Estimated by a model fitted to DFT

Q: What does ML-predicted hybrid DFT (HSE06) give for P on Hf's site next to P on Hf's site in monoclinic HfO2 (space group P21/c) (remark: shallow levels aren't counted)?
A: The (2-/0) transition level above the valence band is 4.28 eV.

Task: estimate the estimated hybrid DFT (HSE06) result for Mg_Zr–Te_O in monoclinic ZrO₂ (space group No. 14) (remark: shallow levels aren't counted).
Answer: (2+/4+) transition level above the valence band 1.27 eV

Q: What does estimated hybrid DFT (HSE06) give for Beᵢ–Crᵢ in GaN (remark: shallow levels aren't counted)?
A: The (3+/4+) transition level above the valence band is 0.92 eV.

Q: What does ML-estimated hybrid DFT (HSE06) give for Li_Ti–Na_Sr in tetragonal SrTiO₃ (remark: shallow levels aren't counted)?
A: The (4-/2-) transition level above the valence band is 1.2 eV.

Q: What does estimated hybrid DFT (HSE06) give for As on S's site next to a vacancy of Zn in zinc-blende ZnS (space group F-43m) (remark: shallow levels aren't counted)?
A: The (3-/2-) triple acceptor level above the valence band is 2.59 eV.

Task: estimate the estimated hybrid DFT (HSE06) result for Mg on Al's site next to interstitial Ni in α-Al2O3 (space group R-3c) (remark: shallow levels aren't counted).
Answer: (0/+) donor level above the valence band 3.32 eV

Task: estimate the estimated hybrid DFT (HSE06) result for a vacancy of Ti next to interstitial Fe in rutile TiO2 (space group P42/mnm) (remark: shallow levels aren't counted).
Answer: (2+/3+) triple donor level above the valence band 0.73 eV

Q: What does ML-estimated hybrid DFT (HSE06) give for As_N–Ca_Al in AlN (remark: shallow levels aren't counted)?
A: The (-/0) acceptor level above the valence band is 2.34 eV.

Q: What does estimated hybrid DFT (HSE06) give for Ca on Ga's site next to a vacancy of Ga in β-Ga2O3 (space group C2/m) (remark: shallow levels aren't counted)?
A: The (3-/2-) triple acceptor level above the valence band is 2.28 eV.

Task: estimate the ML-estimated hybrid DFT (HSE06) result for Mn_Cd–Zn_Cd in CdTe (remark: shallow levels aren't counted).
Answer: (-/0) acceptor level above the valence band 1.34 eV

Q: What does ML-hybrid DFT (HSE06) give for interstitial H next to interstitial N in hexagonal La2O3 (space group P-3m1) (remark: shallow levels aren't counted)?
A: The (3+/4+) transition level above the valence band is 1.12 eV.

Q: What does surrogate hybrid DFT (HSE06) give for La_Mg–N_O in MgO (remark: shallow levels aren't counted)?
A: The (2+/4+) transition level above the valence band is 0.04 eV.

Task: estimate the estimated hybrid DFT (HSE06) result for a vacancy of O next to interstitial Li in cubic Sc2O3 (space group Ia-3) (remark: shallow levels aren't counted).
Answer: (-/0) acceptor level above the valence band 5.57 eV

Q: What does surrogate hybrid DFT (HSE06) give for Ta_Si–Zr_Hf in zircon-type HfSiO₄ (remark: shallow levels aren't counted)?
A: The (2-/-) double acceptor level above the valence band is 6.34 eV.

Task: estimate the ML-predicted hybrid DFT (HSE06) result for Al on Mo's site next to a vacancy of S in 2H-MoS2 (space group P63/mmc) (remark: shallow levels aren't counted).
Answer: (-/0) acceptor level above the valence band 0.08 eV

Q: What does surrogate hybrid DFT (HSE06) give for Al_Si–Cl_Si in 4H-SiC (remark: shallow levels aren't counted)?
A: The (0/+) donor level above the valence band is 1.66 eV.

Task: estimate the surrogate hybrid DFT (HSE06) result for Ag on Zn's site next to interstitial Cl in wurtzite ZnO (space group P63mc) (remark: shallow levels aren't counted).
Answer: (0/+) donor level above the valence band 0.71 eV

Task: estimate the estimated hybrid DFT (HSE06) result for F_O–S_O in low quartz (SiO₂) (remark: shallow levels aren't counted).
Answer: (-/+) transition level above the valence band 5.11 eV

Q: What does estimated hybrid DFT (HSE06) give for Ga_Zn–Re_Zn in monoclinic InGaZnO₄ (space group No. 10) (chemically ordered alloy) (remark: shallow levels aren't counted)?
A: The (4+/5+) transition level above the valence band is 0.6 eV.

Task: estimate the ML-predicted hybrid DFT (HSE06) result for Fe_Ga–Ti_In in CuAu-type InGaAs₂ (chemically ordered alloy) (remark: shallow levels aren't counted).
Answer: (0/+) donor level above the valence band 0.1 eV

Q: What does ML-hybrid DFT (HSE06) give for Se_N–Y_Si in β-Si₃N₄ (remark: shallow levels aren't counted)?
A: The (+/2+) double donor level above the valence band is 0.05 eV.

Q: What does ML-predicted hybrid DFT (HSE06) give for a defect pair of a Mo substitutional on Zn and interstitial vanadium in ZnTe (remark: shallow levels aren't counted)?
A: The (2+/3+) triple donor level above the valence band is 0.01 eV.

Q: What does ML-hybrid DFT (HSE06) give for C_N–Ni_B in c-BN (remark: shallow levels aren't counted)?
A: The (3-/2-) triple acceptor level above the valence band is 5.41 eV.

Task: estimate the surrogate hybrid DFT (HSE06) result for P_O–V_O in monoclinic HfZrO₄ (space group No. 7) (chemically ordered alloy) (remark: shallow levels aren't counted).
Answer: (-/+) transition level above the valence band 4.29 eV

Task: estimate the ML-estimated hybrid DFT (HSE06) result for Te on Si's site next to interstitial Cu in diamond cubic Si (space group Fd-3m) (remark: shallow levels aren't counted).
Answer: (2+/3+) triple donor level above the valence band 0.15 eV

Q: What does surrogate hybrid DFT (HSE06) give for In_W–Oᵢ in tungstenite (WS₂) (space group No. 194) (remark: shallow levels aren't counted)?
A: The (2-/-) double acceptor level above the valence band is 0.62 eV.

Q: What does surrogate hybrid DFT (HSE06) give for As on Ge's site next to B on Ge's site in rutile GeO2 (space group P42/mnm) (remark: shallow levels aren't counted)?
A: The (0/+) donor level above the valence band is 0.27 eV.

Task: estimate the ML-estimated hybrid DFT (HSE06) result for Al_Sn–Cuᵢ in rutile SnO₂ (remark: shallow levels aren't counted).
Answer: (+/2+) double donor level above the valence band 0.62 eV

Q: What does ML-predicted hybrid DFT (HSE06) give for interstitial H next to interstitial vanadium (V, which isn't a vacancy) in C (space group Fd-3m) (remark: shallow levels aren't counted)?
A: The (+/2+) double donor level above the valence band is 0.7 eV.

Task: estimate the ML-hybrid DFT (HSE06) result for Li on Ga's site next to S on As's site in zinc-blende GaAs (space group F-43m) (remark: shallow levels aren't counted).
Answer: (-/0) acceptor level above the valence band 0.04 eV

Q: What does ML-predicted hybrid DFT (HSE06) give for La_Ce–Hᵢ in ceria (CeO₂) (space group No. 225) (remark: shallow levels aren't counted)?
A: The (0/+) donor level above the valence band is 0.53 eV.

Q: What does ML-predicted hybrid DFT (HSE06) give for Na_Sn–Crᵢ in α-SnO (remark: shallow levels aren't counted)?
A: The (+/2+) double donor level above the valence band is 0.43 eV.